Estimates from a network trained on simulations for materials that may not exist (not calculations)

## AgDyW₂O₈ (P2₁, #4)
ML-DFT (r2SCAN) results
remark: 4f levels left out
estimated lowest direct bandgap including spin-orbit interaction: 2.53 eV

## Y₆ZnTe₄O₁₈ (C2/m, #12)
ML-hybrid DFT (HSE06) results
estimated lowest direct bandgap including spin-orbit interaction: 3.72 eV

## Sr₃SbN (Pm3̄m, #221)
ML-hybrid DFT (HSE06) results
estimated lowest direct bandgap including spin-orbit interaction: 0.87 eV

## ZnP₄O₁₁ (zinc ultraphosphate) (Cmce, #64)
ML-hybrid DFT (HSE06) results
estimated lowest direct bandgap including spin-orbit interaction: 7.01 eV

## MgSnBe₂Se₄ (I4̄2m, #121)
ML-GW (G₀W₀@r2SCAN) results
estimated lowest direct bandgap including spin-orbit interaction: 2.30 eV

## Tl₂Ga₂OF₁₀ (P2₁/c, #14)
ML-DFT (r2SCAN) results
estimated lowest direct bandgap including spin-orbit interaction: 2.12 eV

## Al2TeO6 (Cm)
ML-DFT (r2SCAN) results
estimated lowest direct bandgap including spin-orbit interaction: 3.26 eV

## NaTlCa2Cl6 (R3)
ML-r2SCAN+rVV10 results
estimated lowest direct bandgap including spin-orbit interaction: 4.62 eV

## Rb2ZnCl2F2 (I4/mmm)
ML-hybrid DFT (HSE06) results
estimated lowest direct bandgap including spin-orbit interaction: 5.96 eV

## ordered LaAgSTe₀.₅Se₀.₅ (P4mm, #99)
ML-DFT (r2SCAN) results
estimated lowest direct bandgap including spin-orbit interaction: 1.18 eV

## Ca4YSbTe4 (I4/m)
ML-hybrid DFT (HSE06) results
estimated lowest direct bandgap including spin-orbit interaction: 1.38 eV

## CsKMgBr₄ (P2₁/m, #11)
ML-r2SCAN+rVV10 results
estimated lowest direct bandgap including spin-orbit interaction: 4.67 eV

## K₃Cu₃Ge₃Ir₂Se₁₂ (P6₃, #173)
ML-r2SCAN+rVV10 results
estimated lowest direct bandgap including spin-orbit interaction: 1.22 eV

## Zr₂(PO₄)₂(SO₄) (zirconium phosphate sulfate) (Cc, #9)
ML-DFT (r2SCAN) results
estimated lowest direct bandgap including spin-orbit interaction: 4.97 eV

## Bi₄MgTe₇ (P3̄m1, #164)
ML-r2SCAN+rVV10 results
estimated lowest direct bandgap including spin-orbit interaction: 0.07 eV

## Y₇Zn₅In₇S₃₂O (I4₁md, #109)
ML-GW (G₀W₀@r2SCAN) results
estimated lowest direct bandgap including spin-orbit interaction: 2.60 eV

## Cu2HfS3 (C2/m)
ML-hybrid DFT (HSE06) results
estimated lowest direct bandgap including spin-orbit interaction: 1.74 eV

## BaPb₂Cu₂O₇ (R32, #155)
ML-hybrid DFT (HSE06) results
estimated lowest direct bandgap including spin-orbit interaction: 1.92 eV

## Al₂SeO₆ (P321, #150)
ML-DFT (r2SCAN) results
estimated lowest direct bandgap including spin-orbit interaction: 3.28 eV

## CaHfO₄ (P1̄, #2)
ML-hybrid DFT (HSE06) results
estimated lowest direct bandgap including spin-orbit interaction: 5.53 eV

## AgMgGaSe₃ (C222₁, #20)
ML-hybrid DFT (HSE06) results
estimated lowest direct bandgap including spin-orbit interaction: 1.93 eV

## FeWN₃ (Aea2, #41)
ML-DFT (r2SCAN) results
estimated lowest direct bandgap including spin-orbit interaction: 0.65 eV

## BiAtCl₂ (C2/m, #12)
ML-hybrid DFT (HSE06) results
estimated lowest direct bandgap including spin-orbit interaction: 1.59 eV

## Fr₂Rb₂Na₂B₄RuBr₂₂ (P1̄, #2)
ML-hybrid DFT (HSE06) results
estimated lowest direct bandgap including spin-orbit interaction: 1.44 eV